Estimates, from a fitted model

Columns: ML-estimated lowest direct gap [eV]; ML-estimated band gap [eV]; ML-estimated formation enthalpy [eV/atom]; ML-estimated Young's modulus [GPa]; ML-estimated Debye characteristic temperature [kelvins]
Sb7P3S4O17 is 3.74, 3.40, -1.60, 40, 247
Si0.026Ge0.966Sn0.0064N0.0016 is 0.83, 0.68, 0.00, 110, 354
Sn0.94Hf0.06Se is 0.92, 0.79, -0.50, 47, 196
Ta0.11Hf0.89N0.5O1.5 is 3.33, 3.06, -3.13, 270, 449
Al0.75In0.25Sb (space group F-43m) is 1.68, 1.44, -0.22, 70, 266
SrMn2Te9P8 is 0.90, 0.87, -0.29, 44, 206
Si3Al2N6 is 5.48, 5.41, -1.38, 330, 934
LaFeS3 is 0.92, 0.58, -1.56, 80, 295
Sr2BiNbO6 is 3.34, 2.88, -2.68, 130, 356
NaPr0.94Nd0.06Te2 is 2.22, 1.98, -1.51, 44, 187
BaInAgTe3 is 1.40, 1.25, -0.90, 42, 160
Tb3RhS6 is 1.32, 1.44, -1.86, 110, 314
ScTe2Ag is 1.12, 0.79, -0.92, 54, 184
TbBeAgP2 is 1.36, 0.85, -0.83, 130, 346
Ho1.5Bi0.5S3 is 1.99, 1.51, -1.78, 90, 256
Zn0.32Co2.68O4 is 2.18, 1.67, -1.37, 210, 547
Sn4Te2Se3 is 0.39, 0.51, -0.35, 39, 167
Lu2ReMnTa2O12 is 1.47, 1.44, -2.91, 180, 375
SrAl6O10 is 6.33, 6.47, -3.48, 150, 619
Cs2KNbS4 (space group P-1) is 3.31, 3.10, -1.43, 18, 153
Ag3Nb2CuSe12 (space group P2_1/c) is 1.22, 1.05, -0.43, 42, 196
Sc2Zr3N6 is 1.70, 1.74, -1.93, 320, 622
SrTe2 is 1.75, 1.24, -1.29, 51, 197
Al6GeTe10 is 1.65, 1.56, -0.58, 37, 194